Please note that all values here are machine-learned estimates of the indicated method's results, not actual calculations or measurements. Some random noise has been added.

In the case of C at a site normally held by Si at the junction of YSn3 (relaxed from COD 4343790) and SiGe(001) (remark: an idealized interface), the segregation energy (dopant energy at the best interface site minus that inside the semiconductor) from ML-r2SCAN meta-GGA is -1.1 eV.
The interface segregation energy (lowest-energy interface site minus semiconductor bulk site) that ML-r2SCAN meta-GGA assigns to C occupying one Ge site at an interface site in the Nb/Ge(111) stack (remark: an idealized interface) is -1.2 eV.
System: the Au/Si(110) interface with a single Fe interstitial (remark: an idealized interface); functional: ML-r2SCAN meta-GGA; best-site segregation energy: -0.89 eV.
Going by ML-r2SCAN meta-GGA, the segregation energy for the Mn_i defect at the buried interface of a-Tb2O3-covered Si(001) (remark: an idealized interface; a learned potential made the glass) should be -0.7 eV.
Here the segregation energy per atom (most stable interface position minus a position inside the semiconductor) for interstitial Zr at the interface of SiGe(001) with an overlayer of ScSi (remark: an idealized interface) is given by ML-r2SCAN meta-GGA as -2.0 eV.
With exchange and correlation described by ML-r2SCAN meta-GGA, the segregation energy for S at an interstitial site at the junction of Mo3Si (A15) and Ge(001) (remark: an idealized interface) is about -1.83 eV.
